Throughout this document, values are a machine-learned model's estimates of what the named functional would produce, not calculations or measurements. Some random noise has been added.

The entry for Ga(010) deposited over an amount of O equivalent to 0.57 ML on WSi-terminated W5Si3(110) (W5Si3 structure) (remark: not checked against measurements) records the surrogate r2SCAN relaxed work of adhesion as 2.0 J/m^2.
The predicted segregation energy (negative when the best interface site is more stable than a site inside the semiconductor) for one Sn atom in place of a host Si atom at an interface site in the WNi4/Si(111) stack (remark: an idealized interface), using surrogate r2SCAN, is about 0.1 eV.
When S at a site normally held by Si at the plane of contact between Ti2In5 and Si(001) (remark: an idealized interface) is treated with surrogate r2SCAN, the interface segregation energy (referenced to the dopant inside the semiconductor, negative if the best interface site attracts it) is -3.3 eV.
We report the surrogate HSE06 binding energy of the complex (> 0 is attractive) for neutral pair from neutral constituents for a $\mathrm{B_{Ge}}$-$\mathrm{Li_{Ge}}$ pair in diamond-cubic Ge as about 0.8 eV.
If you need the interstitial trapping energy for a vacant site bordered by four Al in substitutional positions in α-Ge with the Pd interstitial attached (remark: all defects neutral), surrogate HSE06 gives 3.0 eV.
The surrogate HSE06 data give the association energy (positive if bound) for neutral defects for the (Ag_i + Si_O) complex in monoclinic HfO2 as 3.35 eV.
According to surrogate HSE06, the binding energy Eb for neutral pair from neutral constituents (energy released on pairing) for a vacancy of O next to S on O's site in rutile TiO2 (P42/mnm) equals 0.8 eV.
The surrogate r2SCAN impurity-modified work of separation for the Ag(111)/Ca-terminated CaSnO3(010) (orthorhombic perovskite structure) stack with 7.5 B atoms per square nanometre between the layers (remark: not checked against measurements) is 1.4 J/m^2.
For a system consisting of TiN(001) in contact with PtSi(111) (MnP structure) across an interface containing a sheet density of 3.8e14 S atoms per cm² (remark: not checked against measurements), the surrogate r2SCAN relaxed separation energy per unit area is 0.21 J/m^2.
The surrogate HSE06 functional places the binding energy for neutral pair from neutral constituents (positive means attraction) for Al on Si's site next to Se on Ge's site in zinc-blende SiGe (F-43m, an ordered alloy) at about 2.24 eV.
For the Ru(i)–Li(Hf) pair in monoclinic hafnium oxide, the pairing energy (neutral pair from neutral constituents, positive means attraction) expected from surrogate HSE06 is 6.2 eV.
Based on surrogate HSE06, the association energy for neutral defects (isolated defects minus complex) for a Cl–F defect pair (Cl_i–F_O) in rutile TiO2 (P42/mnm) is estimated at about 2.36 eV.
We consider Nb replacing Si neighboring Zn replacing Si in beta-Si<sub>3</sub>N<sub>4</sub>, for which the surrogate HSE06 E<sub>bind</sub> (> 0 is attractive) for neutral pair from neutral constituents is 5.2 eV.
The surrogate HSE06 prediction for the E_b (> 0 is attractive) for neutral defects of the (C_Be–Fe_i) defect complex in bromellite (BeO) is about 2.4 eV.
In surrogate HSE06, the binding energy (positive if they attract) (between neutral defects) associated with Ag on Si's site next to interstitial F in diamond cubic Si (Fd-3m) is 1.2 eV.
In this work, the binding energy (positive if they attract) (between neutral defects) for S on Ge's site next to interstitial Cr in diamond-cubic Ge (Fd-3m) at the surrogate HSE06 level is 2.06 eV.
